According to ML-r²SCAN, a TaNi2/InGaAs2(001) stack has an interfacial energy γ of 0.97 J m-2. According to ML-r²SCAN, a Sc5Pb3/AlN(10-10) stack has an interfacial energy γ of 1.21 J m-2. At the ML-r²SCAN level, an YGa6/H-terminated diamond(100) stack shows an interfacial energy γ of 0.91 J m-2. At the ML-r²SCAN level, a TaRh3/CdTe(110) stack shows an interfacial energy γ of 1.19 J m-2. According to ML-r²SCAN, a Zr5Te4/ZnO(000-1) stack has an interfacial energy γ of -2.93 J m-2. At the ML-r²SCAN level, a TaSn2/N-terminated diamond(110) stack shows an interfacial energy γ of 5.07 J m-2. According to ML-r²SCAN, a TiSb/InGaP2(001) stack has an interfacial energy γ of 0.23 J m-2. At the ML-r²SCAN level, TiB on Ge(110) shows an interfacial energy γ of 1.17 J m-2. According to ML-r²SCAN, a TaC/H-terminated diamond(100) stack has an interfacial energy γ of 2.62 J m-2. According to ML-r²SCAN, a Mg/AlN(0001) stack has an interfacial energy γ of 1.35 J m-2. At the ML-r²SCAN level, a NbN/AlAs(001) stack shows an interfacial energy γ of 0.14 J m-2. According to ML-r²SCAN, a NbTe2/InGaP2(110) stack has an interfacial energy γ of 0.74 J m-2.